Properties predicted by machine learning for real and hypothetical materials (not simulated directly)

According to ML-r²SCAN+rVV10, GaCdPS [No. 29] has a bulk modulus B0 of 73 GPa.